Estimates for ideal, clean interfaces

Crystal; Functional; Remark; Work of separation [J/m²]
La2O2S(0001) [P-3m1]/InP(111)A [F-43m] stack; ML-r2SCAN+rVV10; -; 1.28
SrCaSi(001) [Pnma]/K2PdCl4(100) [P4/mmm] stack; ML-r2SCAN+rVV10; -; 1.06
ZrTe3(001) [P2_1/m]/CaSnO3(001) [Pnma] stack; ML-r2SCAN+rVV10; this method failed a lab check: work of separation; 0.4
Sr(111) on ZrO2(001) (baddeleyite type); ML-r2SCAN+rVV10; this method failed a lab check: a work of adhesion's change between two substrates; 1.41
TiAl(101) [P4/mmm]/BiTaO4(010) [Pnna] stack; ML-r2SCAN+rVV10; this method failed a lab check: work of separation; 1.42
PtSi(011) [Pnma]/K2S(110) [Fm-3m] stack; ML-r2SCAN+rVV10; this method failed a lab check: work of separation; 0.97
F-43m ZnS(110) on Pna21 ZnGeN2(010); ML-r2SCAN+rVV10; -; 0.83
Pd(100) [Fm-3m]/ErMg(111) [Pm-3m] stack; ML-r2SCAN+rVV10; -; 4.41